Estimated by a model fitted to DFT

Task: estimate the ML-HSE06 hybrid DFT result for the Ni_Hf–O_i complex in m-HfO2.
Answer: E_bind ((Ni_Hf-O_i)•• from Ni_Hf× + O_i••, energy cost of separating the pair) 0.98 eV

Q: What does ML-HSE06 hybrid DFT give for the Cd_Al–Hf_Al complex in alpha-Al2O3 (#167)?
A: The E_bind ((Cd_Al-Hf_Al)• from Cd_Al× + Hf_Al•, energy cost of separating the pair) is 0.24 eV.

Task: estimate the ML-estimated HSE06 hybrid DFT result for the B_Si–Ga_Si complex in diamond cubic Si (#227).
Answer: E_bind ((B_Si-Ga_Si)× from B_Si′ + Ga_Si′ + 2 h⁺, energy cost of separating the pair) 0.2 eV